Output of a DFT surrogate (not calculations):

Calculations on monoclinic La₃YIn₄As₄Sb₄ [Pm, No. 6] with ML-r2SCAN+rVV10 yield a shear modulus of 36.6 GPa.

Calculations on SrLa4Ba5 [P21/m] with ML-r2SCAN+rVV10 yield a shear modulus of 7.9 GPa.

Calculations on tetragonal MgGa₂Ge [P4/mmm, No. 123] with ML-r2SCAN meta-GGA yield a shear modulus of 11.4 GPa.

Calculations on orthorhombic AgNb₆S₈ [Amm2, No. 38] with ML-r2SCAN meta-GGA yield a shear modulus of 54 GPa.

Calculations on monoclinic Na₄Sn₃F₁₀ [C2/c, No. 15] with ML-r2SCAN meta-GGA yield a shear modulus of 11.6 GPa.

With ML-r2SCAN+rVV10, we obtain for monoclinic Sr₈LiCuGe₄As₁₀ [P2₁/m, No. 11] a shear modulus of 30.7 GPa.

Calculations on tetragonal InCuAgGe₂Pt [P4/nmm, No. 129] with ML-r2SCAN meta-GGA yield a shear modulus of 24.0 GPa.

With ML-r2SCAN meta-GGA, we obtain for orthorhombic Zr₆VRh₅ [Immm, No. 71] a shear modulus of 44.3 GPa.

With ML-r2SCAN meta-GGA, we obtain for Ti2V2SiC3 [P63/mmc] a shear modulus of 154 GPa.

Calculations on rhombohedral AuScSe₂ [R-3m, No. 166] with ML-r2SCAN meta-GGA yield a shear modulus of 14.3 GPa.

With ML-r2SCAN+rVV10, we obtain for Zr2CrPd2Se9 [I4/mmm] a shear modulus of 17.1 GPa.

With ML-r2SCAN meta-GGA, we obtain for Mg2ZrTi4Mn8N3 [I4/mmm] a shear modulus of 85 GPa.